| Formula | Symmetry | Case | Functional | Remark | Result |
|---|---|---|---|---|---|
| LaIn₅O₉(110) surface | Cm, No. 8 | - | ML-r2SCAN+rVV10 | - | surface energy 1.26 J/m2 |
| a-Si34.1Sc1.8O50.7N13.5 | - | - | ML-DFT (r2SCAN) | a learned potential made the glass | estimated gap with tail states 3.53 eV |
| IrCu | P4/mmm, No. 123 | V_Cu (q = 0), Cu-rich growth conditions | ML-DFT (r2SCAN) | - | formation energy 1.32 eV |
| LaW₃ | Immm, No. 71 | - | ML-PBEsol + SOC | - | phonon-limited resistivity at 300 K 39.6 μΩ cm |
| Sc₅Ru₄In | P4/m, No. 83 | - | ML-DFT (r2SCAN) | - | formation energy -0.59 eV/atom |
| Ra₃Sr₄Ca₂Sb₆(110) surface | P1̄, No. 2 | from the bulk band edges | ML-hybrid DFT (HSE06) | - | ionization energy 3.35 eV |
| interface of Ge with Si₀.₀₆₂₅Ge₀.₉₀₆₂₅Sn₀.₀₃₁₂₅, strained to AlAs (001) | - | - | ML-HSE06 + SOC | this method failed a lab check | hole barrier from the first layer into the second -0.02 eV |
| Cs₄Li₄Cu₂Ga₂Se₅O₃ | P1, No. 1 | - | ML-DFT (r2SCAN) | - | shear modulus 14.6 GPa |
| Mg₂InVO₆ | R3, No. 146 | at T = 300 K | ML-r2SCAN+U | - | isotopically pure lattice thermal conductivity 5.2 W/(m K) |
| RhSn on SiGe(110) | - | - | ML-r2SCAN with HSE06 band edges | this method failed a lab check | electron barrier 0.77 eV |
| Li3IrO4 | Cmmm | - | ML-hybrid DFT (HSE06) | - | estimated band gap 1.91 eV |
| GaAs/GaP on Al0.375Ga0.625As0.75P0.25(110) | - | - | ML-HSE06 + SOC | this method failed a lab check | hole barrier from the first layer into the second 0.43 eV |
| Cu₃Se₂ deposited on InGaAs₂(110) | - | - | ML-r2SCAN with HSE06 band edges | this method failed a lab check | electron barrier 0.08 eV |
| Y solute in Ru at 650 K | - | - | ML-DFT (r2SCAN) | - | free energy of segregation to grain boundaries -1.11 eV |
| Sr3Ir8Ge7Si | Amm2 | (001) surface | ML-BEEF-vdW, on RPBE's structures | - | adsorption energy of H by BEEF-vdW -0.25 eV |
| Na4Mn8Fe3AlO16 | Pm | - | ML-r2SCAN+U | - | shear modulus 33.0 GPa |